Estimated by a model fitted to DFT

With ML-HSE06, we obtain for the Hf_Zn-Hf_Zn pair in wurtzite ZnO a pair binding energy for a Fermi level at the conduction band's bottom of -1.15 eV.

Calculations on palladium in place of one silicon atom beside substitutional magnesium on the silicon sublattice in silicon with ML-predicted HSE06 yield a binding energy (positive if they attract) (between neutral defects) of 2.17 eV.

Calculations on La incorporated on the Zr sublattice next to a vanadium interstitial in m-ZrO2 with surrogate HSE06 yield a pairing energy (> 0 is attractive) for La_Zr^{-} + vanadium_i^{2+} -> (La_Zr-vanadium_i)^{+} of 0.67 eV.

With ML-estimated HSE06, we obtain for substitutional Cu on the Y sublattice paired with a N interstitial in bixbyite Y2O3 (remark: shallow levels aren't counted) a thermodynamic charge transition level (+1/0) from the valence band of 1.95 eV.

With surrogate HSE06, we obtain for As on O's site next to N on O's site in alpha-Al2O3 (space group R-3c) a fixed-charge binding energy for As_O(0) + N_O(0) → As_O–N_O(0) of 1.53 eV.

Calculations on Cl on S's site next to interstitial Cu in 2H-MoS2 (space group P63/mmc) with ML-predicted HSE06 yield a binding energy (positive if they attract) (between neutral defects) of 0.46 eV.

Calculations on Te on the Si site paired with a H_i interstitial in 3C-SiC with ML-predicted HSE06 yield a binding energy with pair and constituents neutral of 2.27 eV.

Calculations on Mo_Ga bound to a nearest-neighbour Ga vacancy [0] in GaN (space group P63mc) (wurtzite) with surrogate r2SCAN yield a migration barrier of 2.84 eV.

With ML-HSE06, we obtain for substitutional Hf on the W sublattice paired with a H interstitial in 2H-WSe2 (remark: shallow levels aren't counted) a 0/-1 level, VBM-referenced of 0.16 eV.

Calculations on the O_i-O_i complex in germanium with surrogate HSE06 yield an energy lowering upon pairing, O_i(0) + O_i(0) → O_i–O_i(0) of 0.6 eV.

Calculations on C on P's site next to a vacancy of Ga in zinc-blende GaP with ML-estimated HSE06 yield an energy gain upon C_P(-1) + v_Ga(-2) → C_P–v_Ga(-3) of -0.58 eV.

Calculations on the +5 state of diffusing As interstitials in GeO2 (α-quartz) with estimated HSE06 yield a migration barrier of 1.53 eV.

Calculations on a nearest-neighbor pair of Ga at a C site and Al on the C site in C (space group Fd-3m) with ML-HSE06 (remark: shallow levels aren't counted) yield a -1/-2 ionization level above the VBM of 4.55 eV.

With surrogate HSE06, we obtain for a vacancy of In next to interstitial vanadium (V, which isn't a vacancy) in CuAu-I ordered InGaAs2 (space group P-4m2) (an ordered alloy) (remark: shallow levels aren't counted) a (+/0) donor level above the valence band of 0.34 eV.

With estimated HSE06, we obtain for interstitial Cu next to interstitial Cu in monoclinic HfO2 (remark: shallow levels aren't counted) a distance of the 0/-2 level below the conduction band of 0.56 eV.

With ML-estimated HSE06, we obtain for the Ga_Al-P_N pair in wurtzite AlN (space group P63mc) a binding energy with pair and constituents neutral of 0.18 eV.

With ML-estimated r2SCAN, we obtain for C_int in charge state 0 in SnO2 (space group P42/mnm) (rutile) a kinetic barrier to long-range diffusion of 1.51 eV.

With estimated HSE06, we obtain for Ti in place of one Si atom paired with a Cr interstitial in zircon, ZrSiO4 (remark: shallow levels aren't counted) a (+1/0) level measured from the valence band maximum of 4.19 eV.

With ML-r2SCAN, we obtain for Br on As moving with a neighbouring V_As in the +3 charge state in zinc-blende AlAs a migration energy of 2.47 eV.

Calculations on the O vacancy immediately neighbouring a single Be atom replacing Si in α-quartz SiO2 (space group P3221) with ML-estimated HSE06 yield a fixed-charge binding energy for Be_Si(-1) + v_O(0) → Be_Si–v_O(-1) of 2.86 eV.

Calculations on an extra Na atom between lattice sites paired with the Nb_Ti substitutional defect at nearest-neighbour distance in anatase TiO2 with estimated HSE06 yield a binding energy (Fermi level at mid-gap) of -0.12 eV.

With ML-predicted HSE06, we obtain for As on O's site next to Y on Zr's site in Hf0.5Zr0.5O2 in hafnia's polar orthorhombic form, with Hf and Zr in alternate (001) planes (remark: shallow levels aren't counted) a transition level above valence band (+2/0) of 2.36 eV.

Calculations on Ge_int [+2] in garnet Y3Al5O12 with surrogate r2SCAN yield a hopping barrier for long-range diffusion of 0.96 eV.

With ML-predicted HSE06, we obtain for a complex of an extra H atom between lattice sites and the F_Ge substitutional defect at nearest-neighbour separation in zinc-blende SiGe (an ordered alloy) (remark: shallow levels aren't counted) a +1/0 thermodynamic level (from VBM) of 0.58 eV.

Calculations on a complex of interstitial Fe and an extra, interstitial H atom in zinc-blende BN with ML-estimated HSE06 yield a pair binding energy for a Fermi level at the conduction band's bottom of 0.81 eV.

Calculations on the +3 state of Pd interstitial in HfSiO4 (space group I41/amd) (zircon-type) with estimated r2SCAN yield a long-range migration barrier of 0.9 eV.

Calculations on the In_Si-H_i pair in orthorhombic Si2N2O with surrogate HSE06 yield a neutral binding energy of 4.89 eV.

Calculations on C on the Al sublattice as a nearest neighbour of the Si-on-La substitution in rhombohedral LaAlO3 with ML-estimated HSE06 yield a charge-conserving binding energy for C_Al(+1) + Si_La(-1) → C_Al–Si_La(0) of 1.78 eV.

Calculations on substitutional Be on the Cd sublattice diffusing with a Cd vacancy in the -2 charge state in CdTe (zinc-blende) with ML-estimated HSE06 yield a migration enthalpy of 1.7 eV.

Calculations on a complex of Mg substituting for Si and a C interstitial in β-Si3N4 with ML-HSE06 (remark: shallow levels aren't counted) yield a location of ε(-2/-4) above the valence band edge of 4.88 eV.

With estimated hybrid DFT (HSE06), we obtain for an interstitial vanadium atom paired with silicon replacing gallium in GaSb (remark: shallow levels aren't counted) a (1+/2+) double donor level above the valence band of 0.32 eV.

With surrogate HSE06, we obtain for the first-neighbour pair formed by N occupying one Se site and a single B atom replacing Zn in zinc-blende ZnSe (space group F-43m) an energy released by the reaction B_Zn(+1) + N_Se(-1) → B_Zn–N_Se(0) of 0.66 eV.